Source of all values: a machine-learned model estimating the named method's output, not calculations or measurements. Some random noise has been added.

[estimated r2SCAN] The dopant segregation energy for an interface between Sn (white tin) and Ge(111) containing interstitial Mo (remark: an idealized interface) is -1.47 eV.
As for zinc-blende CdTe with one Co atom in an interstitial position sitting right next to an extra N atom between lattice sites, the binding energy (neutral pair relative to its separate neutral parts, positive if bound) with estimated HSE06 comes out at 3.0 eV.
The estimated r2SCAN work of separation after relaxation for the Cd(0001)/Mo-ended SrMoO3(001) (cubic perovskite structure) stack with N impurities at 1.2e15 cm⁻² between the layers (remark: not checked against measurements) is 0.06 J/m2.
In estimated HSE06, the capture energy (drop in energy on adding one neutral interstitial to the neutral cluster) associated with the dopant-decorated vacancy Se2V in Si (Fd-3m) with an extra Co atom between lattice sites attached is 2.7 eV.
The table lists the estimated HSE06 pair binding energy (neutral charge states, negative if unbound) for a pair of adjacent defects in zircon, ZrSiO4 comprising one Y atom in place of a host Si atom and an interstitial Ti atom as 7.1 eV.
Estimated HSE06 pair binding energy (neutral charge states, negative if unbound) for the nearest-neighbour pair of Mg occupying one Ge site and a single vanadium atom replacing Ge in germanium: about 1.4 eV.
When TiAl(101) bonded to β-YF3-type YF3(010) with H at 10.8 atoms per nm² in between (remark: this method failed a lab check: a work of adhesion's change between two substrates) is treated with estimated r2SCAN+rVV10, the relaxed separation work is 0.26 J/m².
For La occupying one Si site with Ni on the Si sublattice as its nearest neighbour in Si (Fd-3m), estimated HSE06 gives the defect-pair binding energy (all species neutral, positive for attraction) as about 2.03 eV.
Method: estimated HSE06; property: pair binding energy (neutral charge states, negative if unbound); structure: substitutional Au on the Zn site next to the Cu_i defect in ZnO; value: about 3.6 eV.
